BeY2HgS5 (I4/mcm) | ML-r2SCAN shifted to the HSE06 gap | onset of direct absorption at 1 per μm: 2.29 eV
Ba3Mg2Cu2P4 (P1), H_i defect, at the defect's most favorable μ limit | ML-r2SCAN with HSE06 band edges (remark: further charges may be stable) | formation energy with Fermi level at valence band top (charge +1): 0.70 eV
RbBiSe2 (R-3m), T/K = 300 | ML-r2SCAN+rVV10 | median free path (heat carriers): 10.0 nm
CrCd11As24 (P2) | ML-r2SCAN+rVV10 | largest atomic moment: 3.16 μB
Ti6Au5Sn (Immm) | ML-r2SCAN meta-GGA | interband ε2 (3 eV): 11.7
Y2CuAl (I4/mmm) | ML-r2SCAN meta-GGA | reflectance (633 nm): 52.8 %
Ag2Al2Se3S (C2), T/K = 300 | ML-r2SCAN meta-GGA | tunnelling percent of conductivity: 21.7
La2RuPdC (P4/mmm) | ML-r2SCAN meta-GGA | interband ε2 (1.25 eV): 20.1